Provenance: each value below was estimated by a machine-learned model emulating the named method, and none was calculated or measured. Some random noise has been added.

At the ML-predicted HSE level, the binding energy (positive if they attract) (between neutral defects) for Pt on Ge's site next to W on Si's site in zinc-blende SiGe (F-43m, an ordered alloy) is 0.77 eV.
ML-predicted r²SCAN predicts the segregation energy per dopant atom for an interface between YGa$_{2}$ and SiGe(001) containing substitutional S on the Si site (remark: an idealized interface) to be -2.26 eV.
Note that the ML-predicted HSE association energy (> 0 is attractive) for neutral defects for the Coᵢ-Mnᵢ associate in HfSiO₄ (I4₁/amd) is 0.7 eV.
The ML-predicted r²SCAN segregation energy per dopant atom for an interface between Ag$_{3}$Sn and Si(001) containing one Fe atom in an interstitial position (remark: an idealized interface) is -1.42 eV.
